Estimates for ideal, clean interfaces

{"compound": "P6/mmm NbB2(10-11) on Fd-3m LaNi2(111)", "method": "ML-estimated r2SCAN+rVV10", "ideal work of separation (W_sep) [J m-2]": 2.9}